an ML model of a dielectric-dependent hybrid + SOC predicts that Ba0.5Sr0.5HfO3/La0.5Bi0.5In0.5Y0.5O3 on PbSnO3(001) (remark: this method failed a lab check) has a VBO (Ba₀.₅Sr₀.₅HfO₃ relative to La₀.₅Bi₀.₅In₀.₅Y₀.₅O₃) of -1.2 eV.